Approximate values from a learned model (not first-principles results):

| Compound | Space group | Theory | Result |
|---|---|---|---|
| Tc-Ni compound Tc2Ni7 | #2 | ML-r²SCAN | elastic modulus c13 158 GPa |
| scandium indium sulfide ScIn3S6 | #141 | ML-r2SCANh, of the electrons alone, at long wavelengths | refractive index (RI) 2.56 |
| TbSeO4Cl | C2/m | ML-r²SCAN | phonon free energy Fph(50 K) 64.5 meV atom⁻¹ |
| holmium gallium bismuth oxide Ho2Ga3BiO9 | #2 | ML-r2SCAN shifted to the HSE06 gap | threshold energy for direct absorption of 1 per micrometer 4.81 eV |
| Tl2ZnGeS4 | I-42m | ML-r2SCAN+rVV10 | electron DOS effective mass 0.48 mₑ |
| barium calcium selenide BaCaSe2 | #129 | ML-r2SCAN+SOC | spin splitting of the conduction band 0.0 meV |
| barium gadolinium lanthanum oxide Ba2GdLaO6 | #14 | ML-r²SCAN | FM stabilisation energy against the most favourable competing order 3 meV per magnetic atom |
| Ba3CaO4 | Cmmm | ML-r²SCAN | polaronic binding energy of a hole 251 meV |